Read every value below as a machine-learned estimate of what the stated method would give, not as a calculation or measurement. Some random noise has been added.

Note on the dopant-decorated vacancy GeV in silicon with Cu at an interstitial site attached: neutral-interstitial binding energy with ML-predicted HSE06 is 4.1 eV.
In the case of the dopant-decorated vacancy InV in Si with an extra Li atom between lattice sites attached, the attachment energy (one extra neutral interstitial joining a neutral cluster, positive if bound) from ML-predicted HSE06 is about 1.3 eV.
For reference, the ML-predicted HSE06 pair dissociation energy (energy needed to split the neutral pair into isolated neutral defects) for a defect pair in Si with Zn at a site normally held by Si next to Cu occupying one Si site is about 1.2 eV.
The short answer is that the ML-predicted HSE06 neutral complex binding energy for the P_Ge substitutional defect immediately neighbouring substitutional H on the Si site in SiGe, ordered as zinc blende (the real alloy is random) is about 2.0 eV.
With the ML-predicted HSE06 functional, the neutral-pair binding energy for Sc occupying one Ge site directly beside the Al_Ge substitutional defect in SiGe (F-43m) works out to 0.24 eV.
With exchange and correlation described by ML-predicted HSE06, the binding energy (drop in energy from two distant neutral defects to one neutral pair) for one Co atom in place of a host Si atom and interstitial N side by side in silicon is 1.72 eV.
For a system consisting of a vacancy decorated with one C and two Be on adjacent substitutional sites in silicon, the ML-predicted HSE06 total neutral-cluster binding energy is 3.48 eV.
